# Approximate values from a learned model for materials that may not exist

Calculations on CaP₂Sr₂ (P-3m1, trigonal) with ML-r2SCAN+rVV10 yield a CBM effective mass of 0.50 mₑ. With ML-r²SCAN, we obtain for a-Si₀.₃₈Al₀.₃₆Ta₀.₂₆O₁.₉₅ (remark: a learned potential made the glass) an estimated band gap including tail states of 3.78 eV.